formula; symmetry; system; functional; remark; result
Sr2IrO5; Pnma, orthorhombic; -; ML-r²SCAN; -; shear modulus 55 GPa
TiSi2(001) [Fddd] grown on cubic spinel ZnAl2S4(110); -; -; ML-r²SCAN+rVV10; this method failed a lab check; work of separation 1.03 J/m²
ErRuP; Pbcm, orthorhombic; -; ML-r²SCAN; -; bulk modulus 159 GPa
KAu2Cd4; I4/mmm; -; ML-HSE; -; estimated band gap 0.00 eV
cubic LaZn(110) contact on trirutile-type Bi2MgO6(110); -; -; ML-r²SCAN+rVV10 with HSE06 band edges; this method failed a lab check; electron barrier -1.01 eV
bilayer CoInS2Te6; -; -; ML-r²SCAN+rVV10; this method failed a lab check; work of separation 0.354 J/m²
CuCoF5; C2/c; Cu and Co on each other's sites, charge: 0; ML-r²SCAN; -; energy to exchange two nearby atoms 0.69 eV
CaY2Te4; Imma, orthorhombic; -; ML-r²SCAN+rVV10; without LO-TO splitting; top optical phonon 210 cm⁻¹
Ce2H4Se; P63/mmc, hexagonal; -; ML-r²SCAN; -; hole mass 8.6 m_e
AgIn2Se4; P-42m, tetragonal; -; ML-r²SCAN+rVV10; -; estimated band gap 0.00 eV
TaNbSi2Ni2; P4/mmm, tetragonal; -; ML-r²SCAN; -; bulk modulus 223 GPa
KNiF5; P212121; -; ML-r²SCAN; -; static permittivity 5.43
Au8Ga7NiF32 (221) surface; P-1, triclinic; -; ML-r²SCAN; -; surface energy 0.40 J/m²
GeC; P63mc; Sb on Ge's site; an ML model of the study of a defect (r²SCAN, against HSE06's band edges); further charges may be stable; defect's formation energy in mid-gap, under the growth that favours it 2.08 eV
YPSe2; P-1, triclinic; at T = 300 K; ML-r²SCAN; -; isotopically pure lattice thermal conductivity 2.72 W/(m K)
BaCe2Zn; Cmcm, orthorhombic; -; ML-r²SCAN; -; plasma frequency 1.78 eV